Approximate values from a learned model.

Compound  Symmetry  Case  Theory  Remark  Charge-state transition level (0/−) referenced to the VBM [eV]
ordered Mg0.5Cd0.5Te0.75Se0.25  C2, monoclinic  substitutional Co on the Mg site  ML-hybrid DFT (HSE06)  further charges may be stable  2.06
Hf(SO4)2·4H2O  Fddd, orthorhombic  S antisite on the H site  ML-r2SCAN with HSE06 band edges  further charges may be stable  3.98
YCuOSe  P4/nmm, tetragonal  substitutional Mn on the Y site  ML-r2SCAN with HSE06 band edges  further charges may be stable  0.37
Ca2BiScO6  P2_1/c, monoclinic  substitutional Ti on the Bi site  ML-DD-RSH-CAM  further charges may be stable  1.97
RbYS2  R-3m, rhombohedral  substitutional La on the Y site  ML-DD-RSH-CAM  further charges may be stable  4.09
Rb2Pd3Se4  Fddd  F on Se's site  ML-r2SCAN+rVV10 with HSE06 band edges  further charges may be stable  1.29
Li3Rh3PbS8  Fd-3m, cubic  Li vacancy  ML-DD-RSH-CAM  further charges may be stable  0.25
Sr3(PO4)2  R-3m, rhombohedral  substitutional Ge on the P site  ML-hybrid DFT (HSE06)  further charges may be stable  1.29
HgAl2Te4  I-4, tetragonal  substitutional In on the Hg site  ML-r2SCAN+rVV10 with HSE06 band edges  further charges may be stable  1.68
Y4Zr3O12  P1, triclinic  Zr antisite on the Y site  ML-hybrid DFT (HSE06)  further charges may be stable  5.21
HgSb2S6  C2/c  N on S's site  ML-r2SCAN with HSE06 band edges  further charges may be stable  0.59
SrCuTeF  P4/nmm  interstitial H  ML-r2SCAN with HSE06 band edges  further charges may be stable  0.79
CaSn2F6  P-1, triclinic  substitutional vanadium on the Sn site  ML-DD-RSH-CAM  further charges may be stable  4.71
LiGeTeAs  C2/c, monoclinic  substitutional P on the Te site  ML-r2SCAN with HSE06 band edges  further charges may be stable  0.32
CsK2Tc2AgF12  C222, orthorhombic  K antisite on the Tc site  ML-hybrid DFT (HSE06)  further charges may be stable  1.29
BaMg3TiN4  Cm  B on N's site  ML-r2SCAN with HSE06 band edges  further charges may be stable  1.83
Ca3In2P4  Pnnm, orthorhombic  substitutional Fe on the In site  ML-hybrid DFT (HSE06)  further charges may be stable  0.51
MgAl2S4  R-3m, rhombohedral  substitutional Be on the Al site  ML-r2SCAN+rVV10 with HSE06 band edges  further charges may be stable  0.81
CdSb2Se4  C2/m, monoclinic  substitutional N on the Se site  ML-hybrid DFT (HSE06)  further charges may be stable  0.00
CoSCP  R3m  interstitial H  ML-DD-RSH-CAM  further charges may be stable  1.18
La14Y2Se21O3  Pmma, orthorhombic  substitutional Ga on the Se site  ML-hybrid DFT (HSE06)  further charges may be stable  1.31
Ga7S7XeCl9  P-42_1m, tetragonal  S antisite on the Ga site  ML-hybrid DFT (HSE06)  further charges may be stable  1.34
ordered Cd0.5Zn0.5Te  R3m, rhombohedral  substitutional Li on the Cd site  ML-hybrid DFT (HSE06)  further charges may be stable  0.06
Ba5GeTe6  C2/m, monoclinic  Ge antisite on the Te site  ML-hybrid DFT (HSE06)  further charges may be stable  1.43